Estimated by a model fitted to DFT

Calculations on C on O's site next to Na on Si's site in α-quartz SiO2 (P3221) with surrogate DFT-HSE06 yield a binding energy of the complex (C_O (q = 0) + Na_Si (q = -3) ⇌ (C_O-Na_Si) (q = -3), isolated defects minus complex) of 0.22 eV. Calculations on the iron-fluorine pair (Feᵢ–Fᵢ) in diamond (C) with ML-DFT-HSE06 yield a binding energy of the complex (Fᵢ (q = -1) + Feᵢ (q = +2) ⇌ (Fᵢ-Feᵢ) (q = +1), isolated defects minus complex) of 3.05 eV. Calculations on the lithium-carbon pair (Li_Mg–C_Mg) in rock salt MgO with ML-predicted DFT-HSE06 (remark: shallow levels aren't counted) yield an ε(−3/−2) − E_v of 6.04 eV. Calculations on the chromium-oxygen pair (Crᵢ–O_N) in wurtzite GaN with ML-DFT-HSE06 (remark: shallow levels aren't counted) yield an ε(+3/+4) − E_v of 0.05 eV. Calculations on Ta on B's site next to interstitial O in cubic BAs (F-43m) with ML-DFT-HSE06 yield a binding energy of the complex (neutral defects, isolated defects minus complex) of 0.58 eV. Calculations on Be on Sr's site next to interstitial Li in tetragonal SrTiO3 (I4/mcm) with ML-predicted DFT-HSE06 (remark: shallow levels aren't counted) yield an ε(+1/+2) − E_v of 0.47 eV. Calculations on antimony diffusing interstitially in bixbyite Sc₂O₃ (q = +1) with ML-estimated DFT-r2SCAN yield a migration barrier of 1.28 eV. Calculations on the nickel-magnesium pair (Niᵢ–Mg_Si) in 4H-SiC with ML-estimated DFT-HSE06 (remark: shallow levels aren't counted) yield an acceptor ionization energy (−1/0) of 1.44 eV.